Surrogate-model predictions

BN in P63/mmc, Ba migration by the interstitial mechanism, hexagonal, charge +2 by ML-estimated r2SCAN meta-GGA -> migration barrier 0.58 eV
diamond-cubic Ge in Fd-3m, Cd on Ge's site next to Ga on Ge's site by ML-estimated HSE06 hybrid DFT -> complex binding energy for Cd(Ge)′′ + Ga(Ge)′ + 3 h⁺ ⇌ (Cd(Ge)–Ga(Ge))^× (energy released on pairing) -0.01 eV
α-quartz SiO2 in P3221, complex of yttrium substituting for silicon and the oxygen self-interstitial (Y(Si)–O(i)) by ML-HSE06 hybrid DFT -> complex binding energy for Y(Si)^× + O(i)^× ⇌ (Y(Si)–O(i))^× (energy released on pairing) 1.9 eV
alpha-quartz GeO2 in P3121, Sn on Ge's site next to interstitial Mn by ML-HSE06 hybrid DFT -> complex binding energy for Sn(Ge)^× + Mn(i)^•• ⇌ (Sn(Ge)–Mn(i))^•• (energy released on pairing) 0.08 eV
cubic Rh in Fm-3m, diffusion of the Ga(Rh)-v(Rh) complex, fcc by surrogate r2SCAN meta-GGA -> migration barrier 1.72 eV
HfSiO4 in I41/amd, S on O's site next to interstitial vanadium (V, which isn't a vacancy) by estimated HSE06 hybrid DFT (remark: shallow levels aren't counted) -> (+7/+5) CTL below the CBM 7.11 eV
monoclinic HfO2 in P21/c, complex of lithium substituting for hafnium and yttrium substituting for hafnium (LiHf–YHf) by estimated HSE06 hybrid DFT (remark: shallow levels aren't counted) -> (−1/−2) CTL above the VBM 1.4 eV
Sc2O3 in Ia-3, La migration by the vacancy mechanism, bixbyite, on Sc's site, paired with a vacancy of Sc, charge -3 by estimated r2SCAN meta-GGA -> migration barrier 2.84 eV
baddeleyite (ZrO2), complex of interstitial chromium and interstitial hydrogen (Cr(i)–H(i)) by ML-HSE06 hybrid DFT (remark: shallow levels aren't counted) -> (+2/+1) CTL above the VBM 3.43 eV
α-Al2O3 in R-3c, complex of carbon substituting for aluminum and iron substituting for aluminum (CAl–FeAl) by ML-predicted HSE06 hybrid DFT -> complex binding energy for Fermi energy at the valence band edge (energy released on pairing) -0.69 eV
ZB GaAs, complex of lithium substituting for gallium and interstitial lithium (Li(Ga)–Li(i)) by ML-HSE06 hybrid DFT -> complex binding energy for Li(Ga)′′ + Li(i)^• ⇌ (Li(Ga)–Li(i))′ (energy released on pairing) 0.97 eV
beta-Si3N4, nitrogen divacancy (VN–VN) by ML-estimated HSE06 hybrid DFT (remark: shallow levels aren't counted) -> (+4/+2) CTL above the VBM 0.15 eV
monoclinic Ga2O3, complex of bromine substituting for oxygen and silicon substituting for oxygen (BrO–SiO) by estimated HSE06 hybrid DFT -> complex binding energy for Br(O)^• + Si(O)^•• ⇌ (Br(O)–Si(O))^••• (energy released on pairing) -0.21 eV
wurtzite GaN in P63mc, Ge on Ga's site next to interstitial Be by ML-HSE06 hybrid DFT -> complex binding energy for Ge(Ga)^• + Be(i)^•• + 2 e⁻ ⇌ (Ge(Ga)–Be(i))^• (energy released on pairing) 0 eV
2H-WSe2, complex of bromine substituting for selenium and chlorine substituting for selenium (BrSe–ClSe) by ML-predicted HSE06 hybrid DFT -> complex binding energy for Br(Se)^• + Cl(Se)^× ⇌ (Br(Se)–Cl(Se))^• (energy released on pairing) 0.1 eV
HfZrO4 in Pc, C on Zr's site next to interstitial Na, an ordered alloy by ML-estimated HSE06 hybrid DFT -> complex binding energy for C(Zr)′′′′ + Na(i)′ ⇌ (C(Zr)–Na(i))′′′′′ (energy released on pairing) 2.32 eV
c-In2O3, complex of calcium substituting for indium and a missing oxygen atom (CaIn–VO) by ML-estimated HSE06 hybrid DFT -> complex binding energy for Fermi energy at the conduction band edge (energy released on pairing) 0.94 eV
cubic diamond (C), complex of substitutional arsenic and interstitial potassium (As(C)–K(i)) by estimated HSE06 hybrid DFT -> complex binding energy for As(C)^× + K(i)^• ⇌ (As(C)–K(i))^• (energy released on pairing) 0.22 eV
anatase TiO2 in I41/amd, complex of carbon substituting for oxygen and germanium substituting for titanium (CO–GeTi) by ML-estimated HSE06 hybrid DFT -> complex binding energy for neutral defects (energy released on pairing) 0.63 eV
diamond cubic Si in Fd-3m, Bi on Si's site next to interstitial Cr by estimated HSE06 hybrid DFT -> complex binding energy for Fermi energy at mid-gap (energy released on pairing) -0.27 eV
cubic MgO in Fm-3m, P(i) diffusion, rock-salt, +5 charge state by ML-estimated r2SCAN meta-GGA -> migration barrier 3.38 eV
zinc-blende GaSb in F-43m, Li on Ga's site next to Si on Sb's site by surrogate HSE06 hybrid DFT -> complex binding energy for Fermi energy at mid-gap (energy released on pairing) -0.61 eV
wurtzite AlN in P63mc, complex of zirconium substituting for aluminum and interstitial beryllium (Zr(Al)–Be(i)) by ML-estimated HSE06 hybrid DFT (remark: shallow levels aren't counted) -> (+1/0) CTL above the VBM 4.37 eV
monoclinic InGaZnO4 in P2/m, complex of hafnium substituting for indium and interstitial cobalt (Hf(In)–Co(i)), an ordered alloy by surrogate HSE06 hybrid DFT -> complex binding energy for Fermi energy at mid-gap (energy released on pairing) -0.66 eV
wurtzite ZnO, complex of nitrogen substituting for oxygen and tin substituting for zinc (NO–SnZn) by estimated HSE06 hybrid DFT -> complex binding energy for N(O)′ + Sn(Zn)^•• ⇌ (N(O)–Sn(Zn))^• (energy released on pairing) 1.81 eV
ZrN in Fm-3m, P migration by the vacancy mechanism, rock-salt, on N's site, paired with a vacancy of N by ML-r2SCAN meta-GGA -> migration barrier 4.07 eV
3C-SiC, complex of arsenic substituting for silicon and interstitial potassium (As(Si)–K(i)) by surrogate HSE06 hybrid DFT -> complex binding energy for neutral defects (energy released on pairing) -0.24 eV
zinc blende GaP, complex of carbon substituting for phosphorus and interstitial nitrogen (C(P)–N(i)) by ML-estimated HSE06 hybrid DFT -> complex binding energy for C(P)′ + N(i)′ ⇌ (C(P)–N(i))′′ (energy released on pairing) 0 eV
2H-WS2 in P63/mmc, complex of bromine substituting for sulfur and carbon substituting for sulfur (BrS–CS) by ML-estimated HSE06 hybrid DFT (remark: shallow levels aren't counted) -> (0/−1) CTL below the CBM 0.63 eV
CuAu-I ordered InGaAs2 in P-4m2, Ag on Ga's site next to S on As's site, an ordered alloy by ML-estimated HSE06 hybrid DFT (remark: shallow levels aren't counted) -> (0/−1) CTL below the CBM 0.49 eV
zinc blende ZnS, complex of calcium substituting for zinc and lanthanum substituting for zinc (CaZn–LaZn) by estimated HSE06 hybrid DFT -> complex binding energy for Fermi energy at the valence band edge (energy released on pairing) 0 eV
ZnTe in F-43m, C migration by the interstitial mechanism, zinc-blende, charge -2 by ML-r2SCAN meta-GGA -> migration barrier 0.84 eV